Surrogate-model predictions

Within surrogate r2SCAN+rVV10, the LaMg2 (100) (Fd-3m)/Ba3TiS5 (001) (I4/mcm) interface (remark: this method failed a lab check: work of separation) is found to have a work per unit area to separate the interface into two free surfaces of 1 J/m2.